Estimates for ideal, clean interfaces

| Compound | Method | Remark | Result |
|---|---|---|---|
| Pbam PbZrO3(100) on Fddd Sc2Te3(001) | ML-predicted r²SCAN+rVV10 | - | work per unit area to separate the interface into two free surfaces 0.67 J m⁻² |
| P63/mmc Co(0001) on Ccce AuSn4(001) | ML-predicted r²SCAN+rVV10 | - | work per unit area to separate the interface into two free surfaces 2.53 J m⁻² |
| film of Sn(101) on PdHg(101) | ML-predicted r²SCAN+rVV10 | - | work per unit area to separate the interface into two free surfaces 1.72 J m⁻² |
| film of Zr$_{2}$InN(10-10) on PtCoO$_{2}$(01-12) | ML-predicted r²SCAN+rVV10 | - | work per unit area to separate the interface into two free surfaces 2.28 J m⁻² |
| Rh(001) on YPO4(100) (zircon structure) | ML-predicted r²SCAN+rVV10 | this method failed a lab check: a work of adhesion's change between two substrates | reversible work per unit area to separate the interface into two free surfaces 1 J m⁻² |
| film of NiB(110) on AgBr(111) | ML-predicted r²SCAN+rVV10 | this method failed a lab check: work of separation | work per unit area to separate the interface into two free surfaces 1.26 J m⁻² |
| Pm-3m ScRh3(110) on P4/nmm WO3(001) | ML-predicted r²SCAN+rVV10 | this method failed a lab check: work of separation | work per unit area to separate the interface into two free surfaces 1.65 J m⁻² |
| film of tetragonal MoO$_{2}$(100) on BiOBr(001) | ML-predicted r²SCAN+rVV10 | this method failed a lab check: work of separation | work per unit area to separate the interface into two free surfaces 0.16 J m⁻² |
| Cmcm La3TaO7(100) on Fd-3m La2Sn2O7(100) | ML-predicted r²SCAN+rVV10 | - | work per unit area to separate the interface into two free surfaces 3.54 J m⁻² |
| La(001)/M′-fergusonite-structured YTaO$_{4}$(−111) | ML-predicted r²SCAN+rVV10 | this method failed a lab check: a work of adhesion's change between two substrates | reversible work per unit area to separate the interface into two free surfaces 1.26 J m⁻² |
| film of Ta(100) on ScNi$_{2}$(100) | ML-predicted r²SCAN+rVV10 | - | work per unit area to separate the interface into two free surfaces 4.92 J m⁻² |
| film of Ni$_{3}$Si(111) on SrCaGe(001) | ML-predicted r²SCAN+rVV10 | this method failed a lab check: work of separation | work per unit area to separate the interface into two free surfaces 2.03 J m⁻² |
| film of VH$_{2}$(111) on Ti$_{5}$Si$_{3}$(0001) | ML-predicted r²SCAN+rVV10 | - | work per unit area to separate the interface into two free surfaces 2.79 J m⁻² |
| film of MnTiO$_{3}$(0001) on ZnSiO$_{3}$(100) | ML-predicted r²SCAN+rVV10 | - | work per unit area to separate the interface into two free surfaces 1.95 J m⁻² |
| Pmn21 WTe2(001) on P42/ncm AuI(001) | ML-predicted r²SCAN+rVV10 | this method failed a lab check: work of separation | work per unit area to separate the interface into two free surfaces 0.22 J m⁻² |
| film of GaP(111)A on CaZn$_{2}$P$_{2}$(0001) | ML-predicted r²SCAN+rVV10 | - | work per unit area to separate the interface into two free surfaces 1.14 J m⁻² |
| Cu(111) on GaN(10−10) (wurtzite structure) | ML-predicted r²SCAN+rVV10 | this method failed its lab check | reversible work per unit area to separate the interface into two free surfaces 1.95 J m⁻² |
| film of MnIr(112) on Be(0001) | ML-predicted r²SCAN+rVV10 | - | work per unit area to separate the interface into two free surfaces 3.8 J m⁻² |
| film of SrAg$_{5}$(11-21) on Os(0001) | ML-predicted r²SCAN+rVV10 | - | work per unit area to separate the interface into two free surfaces 2.9 J m⁻² |
| film of NbAu$_{2}$(10-10) on TaAs(001) | ML-predicted r²SCAN+rVV10 | - | work per unit area to separate the interface into two free surfaces 4.88 J m⁻² |
| P42/mnm TiO2(100) on P63/mmc LiO(10-12) | ML-predicted r²SCAN+rVV10 | - | work per unit area to separate the interface into two free surfaces 1.82 J m⁻² |
| film of ZnTe(110) on Mg$_{2}$NF(001) | ML-predicted r²SCAN+rVV10 | - | work per unit area to separate the interface into two free surfaces 0.48 J m⁻² |
| film of Ti$_{5}$Al$_{2}$C$_{3}$(0001) on RuAs$_{2}$(010) | ML-predicted r²SCAN+rVV10 | this method failed a lab check: work of separation | work per unit area to separate the interface into two free surfaces 4.41 J m⁻² |
| Re(0001) on LaAlO3(11−20) (rhombohedral perovskite structure) | ML-predicted r²SCAN+rVV10 | this method failed a lab check: a work of adhesion's change between two substrates | reversible work per unit area to separate the interface into two free surfaces 1.48 J m⁻² |
| film of Li$_{2}$ZrF$_{6}$(10-10) on Ba$_{3}$As$_{2}$O$_{8}$(01-12) | ML-predicted r²SCAN+rVV10 | - | work per unit area to separate the interface into two free surfaces 0.59 J m⁻² |
| V(110)/wolframite-structured ZnWO$_{4}$(010) | ML-predicted r²SCAN+rVV10 | this method failed a lab check: a work of adhesion's change between two substrates | reversible work per unit area to separate the interface into two free surfaces 2.7 J m⁻² |
| film of NbTe$_{4}$(111) on Ir$_{3}$Si(101) | ML-predicted r²SCAN+rVV10 | - | work per unit area to separate the interface into two free surfaces 2.23 J m⁻² |
| P213 RhSi(100) on Fm-3m CoSi2(111) | ML-predicted r²SCAN+rVV10 | - | work per unit area to separate the interface into two free surfaces 2.64 J m⁻² |
| Ni(111)/HfO$_{2}$(001) (tetragonal zirconia type) | ML-predicted r²SCAN+rVV10 | this method failed a lab check: a work of adhesion's change between two substrates | reversible work per unit area to separate the interface into two free surfaces 1.37 J m⁻² |
| film of Fe(110) on ScAlN$_{2}$(010) [wurtzite (10-10)] | ML-predicted r²SCAN+rVV10 | this method failed a lab check: work of separation | work per unit area to separate the interface into two free surfaces 2.06 J m⁻² |
| film of TaN(11-20) [P-62m] on Ga(111) | ML-predicted r²SCAN+rVV10 | - | work per unit area to separate the interface into two free surfaces 1.71 J m⁻² |
| film of Na(111) on Ti$_{3}$AlC(100) | ML-predicted r²SCAN+rVV10 | - | work per unit area to separate the interface into two free surfaces 0.95 J m⁻² |